Estimated by a model fitted to DFT

With ML-HSE06, we obtain for a Fe interstitial complexed with Sc substituting for Hf (Fe_{i}–Sc_{Hf}) in monoclinic HfO2 a pairing energy for Sc_{Hf} (q = -1) + Fe_{i} (q = +3) -> (Sc_{Hf}–Fe_{i}) (q = +2) (positive if bound) of 1.14 eV.
Calculations on Sn substituting for Ga complexed with Hf substituting for Ga (Sn_{Ga}–Hf_{Ga}) in GaN with ML-estimated HSE06 yield a pairing energy for Fermi energy at the conduction band edge (positive if bound) of -0.31 eV.